## bcc Li(110) on top of tetragonal Sr3SiO5(110)
ML-r²SCAN+rVV10 results
remark: this method failed a lab check
work of separation per unit area: 1.09 J/m²

## P4Se3S3 in Cm, (001) surface
ML-r²SCAN+rVV10 results
surface energy: 0.17 J/m²

## NbW on amorphous ZrO2 with 4.5 O/nm² between them
ML-r²SCAN results
remark: a learned potential made the glass
work per unit area to separate the interface without relaxation: 3.55 J/m²

## KPa4Hf2Sb4 in P-4m2
ML-r²SCAN+rVV10 results
formation energy from the elements: -0.53 eV per atom

## CaMgO2 in Pmmn, #59
ML-r²SCAN results
ε(0): 21.6

## RbNa3Lu2O5 in Cmcm
ML-HSE results
formation energy from the elements: -2.37 eV per atom

## CsBe2Al2SbSe4 in C222, #21
ML-HSE06+D3 results
predicted band-gap energy: 2.33 eV

## Hf2In3B2 in P-6m2, #187
ML-r²SCAN results
αV/3 at 300 K: 11.1 ×10⁻⁶ K⁻¹

## junction between ZnCdS (Zn fraction 0.9375) and GaAs on In0.125Ga0.875As(001)
ML-HSE06+SOC results
remark: this method failed a lab check
band offset CBM(second layer) − CBM(first layer): -0.14 eV

## K2MgSi5O12 in P2/c, #13, Si-on-Mg antisite defect, optimal growth conditions for forming the defect
ML-r²SCAN with HSE06 band edges results
remark: further charges may be stable
defect formation energy with EF halfway between the VBM and CBM: 1.93 eV

## ZrS3 monolayer/Ti2CCl2
ML-r²SCAN+rVV10 results
energy per unit area to separate the interface into unrelaxed slabs: 0.28 J/m²

## ScPS4 bilayer
ML-r²SCAN+rVV10 results
remark: this method failed a lab check
separation energy per unit area: 0.229 J/m²